Machine-learning estimates, not calculations

Crystal, Functional, Remark, Result
LaPb3(111)/Ir(111), ML-r2SCAN+rVV10, -, ideal work of separation (W_sep) 3.14 J m⁻²
Sn(100) on B-ended Mo2B(001) (CuAl2 structure), ML-r2SCAN+rVV10, "this method has passed no lab check, and failed one on pairs that react", separation work 1.87 J m⁻²
WSi2(101)/PdCoO2(01-12), ML-r2SCAN+rVV10, -, ideal work of separation (W_sep) 2.41 J m⁻²
Ti3Al(0001)/Li(110), ML-r2SCAN+rVV10, -, ideal work of separation (W_sep) 1.98 J m⁻²
CuAu(001)/MgI2(0001), ML-r2SCAN+rVV10, this method failed a lab check: work of separation, ideal work of separation (W_sep) 0.41 J m⁻²
Au(001)/δ-MoN-structured MoN(10−10), ML-r2SCAN+rVV10, "this method has passed no lab check, and failed one on pairs that react", separation work 1.81 J m⁻²
Fm-3m Ag(110) on Pm-3m ScAl3(110), ML-r2SCAN+rVV10, -, ideal work of separation (W_sep) 2.84 J m⁻²
LaNi2(111)/AuSn(0001), ML-r2SCAN+rVV10, -, ideal work of separation (W_sep) 2.74 J m⁻²
TaB(001)/Cu6Sn5(110), ML-r2SCAN+rVV10, -, ideal work of separation (W_sep) 3.15 J m⁻²
Bi(01-12)/W2B(101), ML-r2SCAN+rVV10, -, ideal work of separation (W_sep) 2.42 J m⁻²
LaLuO3(100)/CsAu(110), ML-r2SCAN+rVV10, -, ideal work of separation (W_sep) 0.85 J m⁻²
hexagonal NbN(10-12)/AgScO2(11-20), ML-r2SCAN+rVV10, this method failed a lab check: work of separation, ideal work of separation (W_sep) 2.77 J m⁻²